Machine-learning estimates, not calculations

Within ML-estimated r2SCAN+rVV10, SnS₂(0001) covered by CaAgP(10-10) is found to have an ideal work of separation of 0.8 J/m2.
Fm-3m Pd(100) on P-3m1 HfTe2(0001) was studied in ML-estimated r2SCAN+rVV10, where its ideal work of separation equals 1.5 J/m2.
Cmcm ZrSi2(010) on Pnma Ca2Si(001) was studied in ML-estimated r2SCAN+rVV10 (remark: this method failed a lab check: work of separation), where its ideal work of separation equals 1.7 J/m2.
Within ML-estimated r2SCAN+rVV10, CuAlS₂(101) covered by hexagonal Co(10-11) (remark: this method failed a lab check: work of separation) is found to have an ideal work of separation of 1.8 J/m2.
Within ML-estimated r2SCAN+rVV10, P21/c MoO2(10-1) on I4/m Nb5Te4(110) is found to have an ideal work of separation of 1 J/m2.
Within ML-estimated r2SCAN+rVV10, MgMoN₂(0001) covered by LuIr₂(111) (remark: this method failed a lab check: work of separation) is found to have an ideal work of separation of 2.5 J/m2.
RbLuS₂(10-14) covered by Tb(10-10) was studied in ML-estimated r2SCAN+rVV10 (remark: this method failed a lab check: work of separation), where its ideal work of separation equals 1.1 J/m2.
Within ML-estimated r2SCAN+rVV10, MgCl₂(0001) covered by Cu₂MgSiS₄(010) is found to have an ideal work of separation of 0.2 J/m2.
Fm-3m VH2(110) on I4/mmm Cs2HgO2(101) was studied in ML-estimated r2SCAN+rVV10 (remark: this method failed a lab check: work of separation), where its ideal work of separation equals 0.3 J/m2.
PtTe₂(0001) covered by Y₂C(0001) was studied in ML-estimated r2SCAN+rVV10, where its ideal work of separation equals 2 J/m2.
Within ML-estimated r2SCAN+rVV10, YCrO₃(110) covered by CaMg₂N₂(0001) is found to have an ideal work of separation of 1.3 J/m2.
Within ML-estimated r2SCAN+rVV10, I41md NbAs(001) on Fm-3m SrF2(110) (remark: this method failed a lab check: work of separation) is found to have an ideal work of separation of 0.8 J/m2.
Ta₃Al₂C(100) covered by Ni(110) was studied in ML-estimated r2SCAN+rVV10, where its ideal work of separation equals 4.6 J/m2.
I4/mmm TiAl3(101) on I-42m Zr3GeO8(101) was studied in ML-estimated r2SCAN+rVV10 (remark: this method failed a lab check: work of separation), where its ideal work of separation equals 2.3 J/m2.
Within ML-estimated r2SCAN+rVV10, NbTe₂(20-1) covered by Nb(110) is found to have an ideal work of separation of 2 J/m2.
Within ML-estimated r2SCAN+rVV10, Sc(0001) on SiO₂(0001) (quartz structure) (remark: this method failed a lab check: a work of adhesion's change between two substrates) is found to have an ideal work of separation of 0.4 J/m2.
Within ML-estimated r2SCAN+rVV10, Nb₃Al₂C(100) covered by ZrGe(010) is found to have an ideal work of separation of 3.1 J/m2.
Within ML-estimated r2SCAN+rVV10, CoAl(110) covered by Cr₃C₂(001) is found to have an ideal work of separation of 4.2 J/m2.
Within ML-estimated r2SCAN+rVV10, BaAg₂(011) covered by Ta(100) is found to have an ideal work of separation of 1.9 J/m2.
Within ML-estimated r2SCAN+rVV10, I4/mcm W2B(101) on I4/mmm SrGa4(103) is found to have an ideal work of separation of 3.1 J/m2.
BaMg₂Sb₂(0001) covered by BaZnOS(010) was studied in ML-estimated r2SCAN+rVV10, where its ideal work of separation equals 0.5 J/m2.
Within ML-estimated r2SCAN+rVV10, AlP(111)A covered by Li₂S(111) is found to have an ideal work of separation of 1 J/m2.
Within ML-estimated r2SCAN+rVV10, Ce(001) on MgO(110) (rock salt structure) (remark: this method failed a lab check: a work of adhesion's change between two substrates) is found to have an ideal work of separation of 2.2 J/m2.
BaAg₂(011) covered by V₃B₂(100) was studied in ML-estimated r2SCAN+rVV10, where its ideal work of separation equals 2.1 J/m2.